Rough figures, taken from calculations and perturbed at random

{"compound": "bixbyite In2O3", "space_group": "Ia-3", "system": "C on O's site next to F on O's site", "method": "approximate hybrid DFT (HSE06)", "binding energy E_b (C_O (q = +2) + F_O (q = +1) + 2 e⁻ → (C_O–F_O) (q = +1), isolated defects minus complex) [eV]": -0.05}
{"compound": "cubic Sc2O3", "system": "Mg_Sc-Zr_Sc pair", "method": "approximate hybrid DFT (HSE06)", "binding energy E_b (neutral defects, isolated defects minus complex) [eV]": 5.25}
{"compound": "cuprite Cu2O", "system": "Zn_Cu-V_O pair", "method": "approximate hybrid DFT (HSE06)", "binding energy E_b (E_F at the CBM, isolated defects minus complex) [eV]": 0.55}
{"compound": "o-HfO2", "space_group": "Pca21", "system": "Ta_Hf-Zr_Hf pair", "method": "approximate hybrid DFT (HSE06)", "binding energy E_b (E_F at midgap, isolated defects minus complex) [eV]": 0.02}